Formula, Symmetry, Case, Functional, Remark, Result
Ti2AlN deposited on ZnO(000-1), -, -, ML-r2SCAN with HSE06 band edges, this method failed a lab check, n-type barrier height -0.23 eV
TaTi5Ir6, Immm, -, ML-r2SCAN, -, unscreened plasma frequency 3.81 eV
Y13Re2Bi5Sb4, P-62m, (10-10) surface, ML-RPBE, -, CH3 adsorption energy (RPBE) 0.16 eV
Se0.77Ge0.19Sb0.04 glass, -, -, an ML model of a learned potential, -, mass density (ρ) 4.10 g/cc
sodium aurate (NaAuO2), P2_1/c, -, ML-G0W0 with spin-orbit coupling, -, estimated band gap Eg 3.33 eV
In0.33Mg0.32Zn0.25Ga0.1Ox glass, -, -, ML-r2SCAN+rVV10, a learned potential made the glass, formation energy E_f -2.05 eV/atom
amorphous Ge32Sb10Se58, -, -, ML-r2SCAN, a learned potential made the glass, DC dielectric constant 16.3
titanium in palladium at 800 K, -, -, ML-r2SCAN, -, Gibbs free energy of grain boundary segregation -0.01 eV